{"formula": "tetragonal MgHg2F6", "sg": "P42/mnm, #136", "case": "at T = 300 K", "xc": "ML-r2SCAN+U", "frequency below which heat is carried (50%) [cm-1]": 43}
{"formula": "rhombohedral BiIn(BO3)2", "sg": "R-3, #148", "case": "at T = 300 K", "xc": "ML-DFT (r2SCAN)", "frequency below which heat is carried (50%) [cm-1]": 57}
{"formula": "monoclinic Cs6CdGeSb4", "sg": "P21/m, #11", "case": "at T = 300 K", "xc": "ML-r2SCAN+rVV10", "frequency below which heat is carried (50%) [cm-1]": 17}
{"formula": "orthorhombic Y3O2(TeO3)2I", "sg": "Pnma, #62", "case": "at T = 300 K", "xc": "ML-DFT (r2SCAN)", "frequency below which heat is carried (50%) [cm-1]": 44}
{"formula": "rhombohedral K7RbSm8Se16", "sg": "R-3m, #166", "case": "at T = 300 K", "xc": "ML-r2SCAN+rVV10", "frequency below which heat is carried (50%) [cm-1]": 42}
{"formula": "cubic TaPdAl", "sg": "F-43m, #216", "case": "at T = 300 K", "xc": "ML-DFT (r2SCAN)", "frequency below which heat is carried (50%) [cm-1]": 69}
{"formula": "RbBrCl2", "sg": "R-3m", "case": "at 300 K", "xc": "ML-r2SCAN+rVV10", "frequency below which heat is carried (50%) [cm-1]": 40}
{"formula": "orthorhombic BaSr2Ga6C6", "sg": "I222, #23", "case": "at T = 300 K", "xc": "ML-DFT (r2SCAN)", "frequency below which heat is carried (50%) [cm-1]": 61}
{"formula": "hexagonal NaLiDy2Se4", "sg": "P63/mmc, #194", "case": "at T = 300 K", "xc": "ML-DFT (r2SCAN)", "frequency below which heat is carried (50%) [cm-1]": 48}
{"formula": "orthorhombic Cs5NaMo2As2Se2S12", "sg": "Immm, #71", "case": "at T = 300 K", "xc": "ML-r2SCAN+rVV10", "frequency below which heat is carried (50%) [cm-1]": 22}
{"formula": "trigonal ordered Mg0.5Zn0.5Se", "sg": "P-3m1, #164", "case": "at T = 300 K", "xc": "ML-r2SCAN+rVV10", "frequency below which heat is carried (50%) [cm-1]": 66}
{"formula": "LaAl10B5O24", "sg": "P21", "case": "at 300 K", "xc": "ML-DFT (r2SCAN)", "frequency below which heat is carried (50%) [cm-1]": 89}
{"formula": "KAg2AlO3", "sg": "Pmmn", "case": "at 300 K", "xc": "ML-DFT (r2SCAN)", "frequency below which heat is carried (50%) [cm-1]": 62}
{"formula": "monoclinic LiTlHgS2", "sg": "C2/m, #12", "case": "at T = 300 K", "xc": "ML-r2SCAN+rVV10", "frequency below which heat is carried (50%) [cm-1]": 28}
{"formula": "hexagonal HoPO4", "sg": "P6222, #180", "case": "at T = 300 K", "xc": "ML-DFT (r2SCAN)", "frequency below which heat is carried (50%) [cm-1]": 58}
{"formula": "beta-BeCl2", "case": "at T = 300 K", "xc": "ML-DFT (r2SCAN)", "frequency below which heat is carried (50%) [cm-1]": 44}
{"formula": "tetragonal CuInGeSe4", "sg": "I-4, #82", "case": "at T = 300 K", "xc": "ML-r2SCAN+rVV10", "frequency below which heat is carried (50%) [cm-1]": 33}
{"formula": "hexagonal WB2S4", "sg": "P-6, #174", "case": "at T = 300 K", "xc": "ML-r2SCAN+rVV10", "frequency below which heat is carried (50%) [cm-1]": 101}
{"formula": "orthorhombic Nb2O5", "sg": "Pmmn, #59", "case": "at T = 300 K", "xc": "ML-DFT (r2SCAN)", "frequency below which heat is carried (50%) [cm-1]": 95}
{"formula": "orthorhombic Al5O6(GaO3)", "sg": "Cmc21, #36", "case": "at T = 300 K", "xc": "ML-DFT (r2SCAN)", "frequency below which heat is carried (50%) [cm-1]": 79}
{"formula": "Ba4Tc3S10", "sg": "Cmce", "case": "at 300 K", "xc": "ML-r2SCAN+U", "frequency below which heat is carried (50%) [cm-1]": 36}
{"formula": "rhombohedral Ra6InCr(BO3)6", "sg": "R-3, #148", "case": "at T = 300 K", "xc": "ML-r2SCAN+U", "frequency below which heat is carried (50%) [cm-1]": 39}
{"formula": "Ca3HgSnO6", "sg": "P21", "case": "at 300 K", "xc": "ML-r2SCAN+U", "frequency below which heat is carried (50%) [cm-1]": 54}
{"formula": "orthorhombic CsAgNpS3", "sg": "Cmcm, #63", "case": "at T = 300 K", "xc": "ML-r2SCAN+rVV10", "frequency below which heat is carried (50%) [cm-1]": 41}
{"formula": "cubic PdAl6Ga2O8", "sg": "Fm-3m, #225", "case": "at T = 300 K", "xc": "ML-DFT (r2SCAN)", "frequency below which heat is carried (50%) [cm-1]": 84}
{"formula": "orthorhombic K2MnSnTe4", "sg": "Fddd, #70", "case": "at T = 300 K", "xc": "ML-r2SCAN+rVV10", "frequency below which heat is carried (50%) [cm-1]": 22}
{"formula": "orthorhombic YbAlO3", "case": "at T = 300 K", "xc": "ML-r2SCAN+U", "frequency below which heat is carried (50%) [cm-1]": 68}
{"formula": "orthorhombic Sc2Al2In3N7", "sg": "Pmn21, #31", "case": "at T = 300 K", "xc": "ML-DFT (r2SCAN)", "frequency below which heat is carried (50%) [cm-1]": 67}
{"formula": "rhombohedral LuTiAl3In3O12", "sg": "R3, #146", "case": "at T = 300 K", "xc": "ML-r2SCAN+U", "frequency below which heat is carried (50%) [cm-1]": 62}
{"formula": "orthorhombic AsSeI", "sg": "I212121, #24", "case": "at T = 300 K", "xc": "ML-r2SCAN+rVV10", "frequency below which heat is carried (50%) [cm-1]": 30}
{"formula": "orthorhombic KO2", "sg": "Pnnm, #58", "case": "at T = 300 K", "xc": "ML-DFT (r2SCAN)", "frequency below which heat is carried (50%) [cm-1]": 60}
{"formula": "orthorhombic Na2SnO2", "sg": "Immm, #71", "case": "at T = 300 K", "xc": "ML-DFT (r2SCAN)", "frequency below which heat is carried (50%) [cm-1]": 56}